# Neural-network predictions

formula; symmetry; case; theory; remark; result
Ba15Sn7Ge7Au17; No. 2; -; ML-PBEsol + SOC; -; electron-phonon resistivity at 300 K 149 micro-ohm cm
CuAs4O11; P-1; -; ML-r2SCAN; without LO-TO splitting; highest-frequency Γ mode without LO–TO splitting 924 cm^-1
Si0.87Y0.08Al0.05OxNy glass (N/(N+O) = 0.79); -; -; ML-r²SCAN+rVV10; a learned potential made the glass; energy of formation -1.5 eV atom⁻¹
Sn2(SO4)3; No. 2; -; ML-r2SCAN; -; static dielectric constant 12
Ba3Ac2MoO9; P63/mmc; (11-20) surface, from the bulk band edges; ML-r²SCAN+U; -; ionisation energy 4.0 eV
antipovite (Cu5O2(PO4)2); -; -; ML-HSE06, on the structure from r²SCAN+U; -; ion-clamped dielectric constant 3.5
trigonal Ge2As2Te5 (0001) on cubic CdSe (110); -; -; ML-r²SCAN+rVV10; this method failed a lab check; work of separation (WoS) 0.3 J/m²
La3Y9C6S4O2 (010) surface; No. 8; -; ML-r2SCAN; -; workfunction 2.8 eV
orthorhombic Cs2S3 (010) on orthorhombic PtGe (001); -; -; ML-r²SCAN+rVV10; this method failed a lab check; work of separation (WoS) 0.7 J/m²
cubic NaBr (100) on orthorhombic Ag2BaSnS4 (001); -; -; ML-r²SCAN+rVV10 with HSE06 band edges; -; VBO (NaBr relative to Ag2BaSnS4) -2.2 eV
CsTlSnS3; No. 2; -; ML-r²SCAN+rVV10; -; shear modulus μ 7 GPa
stack with a mixed oxide of strontium (75%) and beryllium (25%) between amorphous SiO2 and amorphous HfO2; -; -; ML-r2SCAN; "a learned potential made the glass; this method failed a lab check; the HfO2 is largely crystalline"; shift in threshold voltage -0.96 V
Fd-3m ZrMo2(100) on R-3c Al2O3(0001); -; -; ML-r²SCAN+rVV10; this method failed a lab check; work of separation (WoS) 2.4 J/m²
YNi3 on CdTe(001); -; -; ML-r2SCAN; -; interface energy per unit area -0.1 J/m²
HPoO2Cl; P21/m; -; ML-HSE06; -; estimated band-gap energy 3.9 eV
crystalline Ru3Rh on amorphous ZrO2; -; -; ML-r2SCAN; a learned potential made the glass; unrelaxed interfacial separation energy per unit area 1.6 J/m²